trigonal Ir₂Pt₂Cu(11-20) (P-3m1); ML-r2SCAN; WF 5.35 eV
monoclinic YSc₅N₆(100) (C2/m), from the bulk band edges; ML-r2SCAN; ionization energy 3.61 eV
monoclinic AlGa₉Sn₂Bi₃P₅(111) (Pm); an ML model of the study of adsorption in HSE06 (starting from r2SCAN's structures); adsorption energy E_ads of OH calculated with the HSE06 hybrid functional -0.71 eV
orthorhombic Ga₂Fe₄H₉N₉ (Cmc2₁); ML-r2SCAN; ε_s 10.0
monoclinic Na₅SrNbP₄ (Cc); ML-r2SCAN (remark: without LO-TO splitting); ω_max(Γ) 414 cm-1
tetragonal WIr₃Ge₂ (P4/mmm); ML-r2SCAN; compression modulus 269 GPa
La3Sb5O12 (I-43m), Ge on Sb's site; an ML model of the study of a defect (r2SCAN, against HSE06's band edges) (remark: further charges may be stable); ΔE_f of the defect at midgap under optimal growth conditions for its formation 1.16 eV
In₀.₁₂₅Ga₀.₈₇₅As₀.₁₈₇₅Sb₀.₈₁₂₅–Ga₀.₆₈₇₅In₀.₃₁₂₅Sb heterointerface grown on GaSb(001); ML-HSE06+SOC (remark: this method failed a lab check); conduction band lineup (In₀.₃₁₂₅Ga₀.₆₈₇₅Sb measured from In₀.₁₂₅Ga₀.₈₇₅As₀.₁₈₇₅Sb₀.₈₁₂₅) 0.16 eV
tetragonal Mg₇Pt₉(110) (P4/mmm); ML-r2SCAN; specific surface energy 1.57 J/m^2
trigonal LiLuTeS (P3m1); ML-HSE06; estimated band-gap energy 2.39 eV
orthorhombic ordered Sn₀.₈₇₅Ge₀.₁₂₅O₂ (Immm); ML-BEEF-vdW; estimated band-gap energy 1.07 eV
TiCa3Cu (P21/m); ML-r2SCAN; formation enthalpy 0.09 eV per atom
HfC(110) (rock salt structure)/Pb(111) interface; ML-r2SCAN+rVV10 (remark: this method failed a lab check); work of separation W_sep 2.36 J/m^2
orthorhombic ErAsSe (Pnma); ML-r2SCAN+rVV10 (remark: 4f levels left out); estimated band-gap energy 0.00 eV
alpha-Cr, dilute solid solution of palladium; ML-r2SCAN; solution energy E_sol (elemental solute reference) 0.51 eV
Cd₀.₉₃₇₅Zn₀.₀₆₂₅Se–InSb₀.₃₁₂₅P₀.₆₈₇₅ heterointerface grown on InP(001); ML-HSE06+SOC (remark: this method failed a lab check); valence band lineup (Zn₀.₀₆₂₅Cd₀.₉₃₇₅Se measured from InP₀.₆₈₇₅Sb₀.₃₁₂₅) -1.02 eV